Within ML-r2SCAN+rVV10, amorphous Ge36Ga34Te30 (remark: a learned potential made the glass) is found to have a formation energy of -0.06 eV/atom. Within ML-r2SCAN+rVV10, a-YCaBAlOxNy (Y:Ca:B:Al = 54:33:7:6, O:N = 77:23) (remark: a learned potential made the glass) is found to have a formation energy of -2.99 eV/atom. Within ML-r2SCAN+rVV10, a-PTiOxNy (P:Ti = 64:36, O:N = 76:24) (remark: a learned potential made the glass) is found to have a formation energy of -2.34 eV/atom. a-Si₀.₇₃N₀.₂₇ (2.279 g/cc) was studied in ML-r2SCAN+rVV10 (remark: a learned potential made the glass), where its formation energy equals -0.26 eV/atom. Within ML-r2SCAN+rVV10, a-Zn₀.₆₆Hf₀.₂₇Al₀.₀₇O₁.₃₀₅ (remark: a learned potential made the glass) is found to have a formation energy of -2.41 eV/atom. Within ML-r2SCAN+rVV10, a-H₁₀Si₈₅Te₅ (2.491 g/cc) (remark: a learned potential made the glass) is found to have a formation energy of 0.28 eV/atom. a-PZrSiOxNy (P:Zr:Si = 65:24:11, O:N = 50:50) was studied in ML-r2SCAN+rVV10 (remark: a learned potential made the glass), where its formation energy equals -1.86 eV/atom. Within ML-r2SCAN+rVV10, a-Si–C–H (72 at.% Si, 6 at.% C and 22 at.% H, 2.381 g/cc) (remark: a learned potential made the glass) is found to have a formation energy of 0.24 eV/atom. a-Nb₀.₆Si₀.₂₇Te₀.₁₃O₂.₃ was studied in ML-r2SCAN+rVV10 (remark: a learned potential made the glass), where its formation energy equals -2.66 eV/atom. Within ML-r2SCAN+rVV10, amorphous Y95Sr5 oxynitride with 8% N (remark: a learned potential made the glass) is found to have a formation energy of -3.56 eV/atom. Within ML-r2SCAN+rVV10, amorphous Y48Si37Ca15 oxide (remark: a learned potential made the glass) is found to have a formation energy of -3.50 eV/atom. Within ML-r2SCAN+rVV10, amorphous Hf46Al26Zr23Y5 oxynitride with 46% N (remark: a learned potential made the glass) is found to have a formation energy of -2.64 eV/atom. a-P₀.₉₆Y₀.₀₄O₂.₄₆ was studied in ML-r2SCAN+rVV10 (remark: a learned potential made the glass), where its formation energy equals -2.28 eV/atom. amorphous Sb22Se70Te8 was studied in ML-r2SCAN+rVV10 (remark: a learned potential made the glass), where its formation energy equals -0.04 eV/atom. Within ML-r2SCAN+rVV10, amorphous In15Se77S8 (remark: a learned potential made the glass) is found to have a formation energy of -0.14 eV/atom. a-Ti₀.₇₉Na₀.₂₁O₁.₆₈₅ was studied in ML-r2SCAN+rVV10 (remark: a learned potential made the glass), where its formation energy equals -3.19 eV/atom. a-Ti₀.₅₅Te₀.₄₅O₂ was studied in ML-r2SCAN+rVV10 (remark: a learned potential made the glass), where its formation energy equals -2.29 eV/atom. Within ML-r2SCAN+rVV10, a-TiLaOxNy (Ti:La = 77:23, O:N = 68:32) (remark: a learned potential made the glass) is found to have a formation energy of -2.86 eV/atom. Within ML-r2SCAN+rVV10, a-Ti₀.₈₅P₀.₁₅O₂.₀₇₅ (remark: a learned potential made the glass) is found to have a formation energy of -3.15 eV/atom. a-La₀.₅₈Ta₀.₃₆Al₀.₀₆O₁.₈₆ was studied in ML-r2SCAN+rVV10 (remark: a learned potential made the glass), where its formation energy equals -3.52 eV/atom. a-SiCaOxNy (Si:Ca = 72:28, O:N = 35:65) was studied in ML-r2SCAN+rVV10 (remark: a learned potential made the glass), where its formation energy equals -1.86 eV/atom. Within ML-r2SCAN+rVV10, a-Ga₆In₃₉S₃₈Te₁₇ (remark: a learned potential made the glass) is found to have a formation energy of -0.51 eV/atom. Within ML-r2SCAN+rVV10, a-Ge₃₆Sb₂₉Se₃₅ (remark: a learned potential made the glass) is found to have a formation energy of -0.03 eV/atom. Within ML-r2SCAN+rVV10, a-Ge₁₄Se₄₆Sn₆Te₃₄ (remark: a learned potential made the glass) is found to have a formation energy of -0.08 eV/atom. a-Ti₀.₄₅In₀.₃₄Y₀.₂₁O₁.₇₂₅ was studied in ML-r2SCAN+rVV10 (remark: a learned potential made the glass), where its formation energy equals -3.03 eV/atom. Within ML-r2SCAN+rVV10, amorphous Hf52Ta32Nb16 oxide (remark: a learned potential made the glass) is found to have a formation energy of -3.34 eV/atom. a-As₃₉Ge₁₉Ti₄₂ was studied in ML-r2SCAN+rVV10 (remark: a learned potential made the glass), where its formation energy equals -0.52 eV/atom. Within ML-r2SCAN+rVV10, amorphous Si29Mg42Te29 (remark: a learned potential made the glass) is found to have a formation energy of -0.41 eV/atom. Within ML-r2SCAN+rVV10, a-SiHfAlOxNy (Si:Hf:Al = 56:22:22, O:N = 50:50) (remark: a learned potential made the glass) is found to have a formation energy of -2.16 eV/atom. a-GeAlOxNy (Ge:Al = 53:47, O:N = 70:30) was studied in ML-r2SCAN+rVV10 (remark: a learned potential made the glass), where its formation energy equals -1.87 eV/atom. Within ML-r2SCAN+rVV10, amorphous Ti45Nb26Si18Al11 oxide (remark: a learned potential made the glass) is found to have a formation energy of -3.08 eV/atom. amorphous Al60Nb40 oxide was studied in ML-r2SCAN+rVV10 (remark: a learned potential made the glass), where its formation energy equals -3.04 eV/atom.